{"formula": "BaSbTe2F", "sg": "P4/nmm", "xc": "ML-GW (G0W0 from HSE06)", "estimated band-gap energy [eV]": 0.5}
{"formula": "CuZnGaF6", "sg": "P-31c", "xc": "ML-HSE", "estimated band-gap energy [eV]": 2.2}
{"formula": "Sr3Ge2Te7", "sg": "P21/m", "xc": "ML-HSE", "estimated band-gap energy [eV]": 0.8}
{"formula": "Y4GaSiN", "sg": "Cmcm", "xc": "ML-HSE", "estimated band-gap energy [eV]": 0.0}
{"formula": "AgIn5Se4S4", "sg": "P-42m", "xc": "ML-DD-r2SCANH with spin-orbit coupling", "estimated band-gap energy [eV]": 1.6}
{"formula": "NaBeNbO4", "sg": "Pnma", "xc": "ML-HSE", "estimated band-gap energy [eV]": 5.1}
{"formula": "Sr2La3Ti2V2N10", "sg": "I4/mmm", "xc": "ML-HSE", "estimated band-gap energy [eV]": 0.0}
{"formula": "lead(II) orthovanadate", "sg": "R-3m", "xc": "ML-HSE", "estimated band-gap energy [eV]": 4.1}
{"formula": "aluminium antimonide", "xc": "ML-G0W0 with spin-orbit coupling", "estimated band-gap energy [eV]": 1.8}
{"formula": "Ga12O17S", "sg": "Cm", "xc": "ML-GW (G0W0 from r2SCAN)", "estimated band-gap energy [eV]": 4.1}
{"formula": "Sm3BeAlO7", "sg": "P31m", "xc": "ML-GW (G0W0 from HSE06)", "remark": "4f levels left out", "estimated band-gap energy [eV]": 6.6}
{"formula": "CeYO2Te", "sg": "I4mm", "xc": "ML-HSE", "estimated band-gap energy [eV]": 2.4}
{"formula": "Tl2PaCl6", "sg": "P21/c", "xc": "ML-HSE", "estimated band-gap energy [eV]": 3.3}
{"formula": "BaAlSiCl", "sg": "P3m1", "xc": "ML-HSE", "estimated band-gap energy [eV]": 0.9}
{"formula": "Li7O3", "sg": "Pmmn", "xc": "ML-HSE06 with spin-orbit coupling", "estimated band-gap energy [eV]": 0.5}
{"formula": "Ba2Mg2TiN4", "sg": "P-1", "xc": "ML-DD-r2SCANH with spin-orbit coupling", "estimated band-gap energy [eV]": 3.2}
{"formula": "CsLiSn8Se8S8", "sg": "Pmma", "xc": "ML-evGW0", "estimated band-gap energy [eV]": 1.9}
{"formula": "Zr2Ta5S3N5", "sg": "Pmmn", "xc": "ML-HSE", "estimated band-gap energy [eV]": 0.0}
{"formula": "Ga3Sb3MoO15", "sg": "P1", "xc": "ML-GW (G0W0 from HSE06)", "estimated band-gap energy [eV]": 4.1}
{"formula": "In2FeRuO6", "sg": "P-1", "xc": "ML-HSE", "estimated band-gap energy [eV]": 1.5}
{"formula": "CaNdAgSe3", "sg": "P21/m", "xc": "ML-HSE", "remark": "4f levels left out", "estimated band-gap energy [eV]": 1.5}
{"formula": "Mg10Ga6Ni3", "sg": "I-42d", "xc": "ML-HSE", "estimated band-gap energy [eV]": 0.0}
{"formula": "RbNaCa2Sb2", "sg": "C2", "xc": "ML-HSE", "estimated band-gap energy [eV]": 2.1}
{"formula": "K3Ac3PaS8", "sg": "R-3m", "xc": "ML-HSE", "estimated band-gap energy [eV]": 2.2}
{"formula": "Sb(BF4)F4", "sg": "P21/m", "xc": "ML-HSE", "estimated band-gap energy [eV]": 6.9}
{"formula": "Tb7NdO12", "sg": "C2/c", "xc": "ML-HSE", "remark": "4f levels left out", "estimated band-gap energy [eV]": 5.5}
{"formula": "SrMn3S4", "sg": "P3121", "xc": "ML-HSE", "estimated band-gap energy [eV]": 3.2}
{"formula": "C13H11FO2", "sg": "P21", "xc": "ML-HSE", "estimated band-gap energy [eV]": 4.0}
{"formula": "Y2Be3B6O15", "sg": "Cc", "xc": "ML-HSE", "estimated band-gap energy [eV]": 7.4}
{"formula": "SnW2O8", "sg": "P2/c", "xc": "ML-HSE", "estimated band-gap energy [eV]": 4.4}
{"formula": "BaSc2Ti3O10", "sg": "P21/m", "xc": "ML-HSE", "estimated band-gap energy [eV]": 4.4}
{"formula": "BaH2Cl4", "sg": "Fdd2", "xc": "ML-HSE", "estimated band-gap energy [eV]": 7.0}